ML estimates.

Within ML-DFT (r2SCAN), DyCrB4 (Pbam) is found to have a formation energy from the elements of -0.7 eV per atom.
Within ML-DFT (PBEsol), tetragonal Co1 Ru1 Sc1 Ta1(101) surface (P4mm) is found to have a specific surface energy of 2.5 J/m^2.
Within ML-HSE06+SOC, AlAs/In0.1875Al0.8125As on Ge0.9Sn0.1(001) (remark: this method failed a lab check) is found to have a band offset VBM(AlAs) − VBM(In$_{0.1875}$Al$_{0.8125}$As) of -0.1 eV.
Within ML-DD-RSH-CAM, F vacancy in Li3Sn2ClF6 (R-3c) (remark: further charges may be stable) is found to have a (0/-1) thermodynamic transition level above the valence band edge of 4.5 eV.
Within ML-DFT (r2SCAN), a-SiO$_2$/(In,U)O$_x$/a-HfO$_2$ (In:U = 75:25 in the interlayer) (remark: a learned potential made the glass; this method failed a lab check; the HfO2 is largely crystalline) is found to have a threshold voltage shift ΔV$_{th}$ of -0.11 V.
Within ML-r2SCAN+rVV10, LuCrB4 (Pbam) is found to have a modulus of elasticity in shear of 224 GPa.
the interface of LaGa$_x$Lu$_{1-x}$O$_3$ (x = 0.5) with PbTiO$_3$, (001) orientation, at the in-plane lattice constant of PrScO$_3$ was studied in an ML model of a dielectric-dependent hybrid+SOC (remark: this method failed a lab check), where its band offset VBM(LaGa$_{0.5}$Lu$_{0.5}$O$_3$) − VBM(PbTiO$_3$) equals -0.9 eV.
Within ML-DFT (r2SCAN), the (20-1) surface of SrAl4O7 (C2/c) (from the bulk band edges) is found to have an E$_{vac}$ − E$_{VBM}$ of 6.5 eV.
the interface of La$_x$Y$_{1-x}$InO$_3$ (x = 0.5) with SrZrO$_3$, (001) orientation, at the in-plane lattice constant of BaHf$_{0.75}$Sn$_{0.25}$O$_3$ was studied in an ML model of a dielectric-dependent hybrid+SOC (remark: this method failed a lab check), where its band offset VBM(La$_{0.5}$Y$_{0.5}$InO$_3$) − VBM(SrZrO$_3$) equals 0.5 eV.
Within ML-HSE06+SOC, the interface of Al$_x$Ga$_{1-x}$N (x = 0.5625) with In$_{0.125}$Al$_{0.125}$Ga$_{0.75}$N, (10$\bar{1}$0) orientation, at the in-plane lattice constant of GaN (remark: this method failed a lab check) is found to have a band offset CBM(In$_{0.125}$Al$_{0.125}$Ga$_{0.75}$N) − CBM(Al$_{0.5625}$Ga$_{0.4375}$N) of -0.8 eV.
monoclinic Pd3 S1 Se2 Tl3(10$\bar{1}$) surface (C2/m) was studied in ML-r2SCAN+rVV10, where its specific surface energy equals 0.5 J/m^2.
Cr(110) on Na2O(110) (antifluorite structure) was studied in ML-r2SCAN+rVV10 (remark: this method failed a lab check), where its reversible work per unit area to separate the interface into two free surfaces equals 1.7 J/m^2.
Within ML-r2SCAN+U, Nb2Mo2O11 (P-1) is found to have a modulus of elasticity in shear of 52 GPa.
Within ML-DFT (r2SCAN), tetragonal N3 Ni1 Y2(111) surface (P4/nmm) is found to have a work function of 3.5 eV.
rhombohedral Ba2 Bi1 N2 (R$\bar{3}$m) was studied in ML-DFT (r2SCAN) (remark: without LO-TO splitting), where its ω$_{max}$(Γ) equals 1135 cm-1.
Within ML-r2SCAN+rVV10, triclinic C$_{12}$H$_{19}$BiCl$_2$Br$_2$ (P$\bar{1}$) is found to have a hole effective mass m$_p$* of 6 mₑ.